Output of a DFT surrogate for materials that may not exist (not simulated directly)

With ML-r2SCAN, we obtain for a neutral yttrium-site vacancy in orthorhombic LaY2ScNi4 (space group No. 25) (Y-rich) a formation energy of 2.88 eV.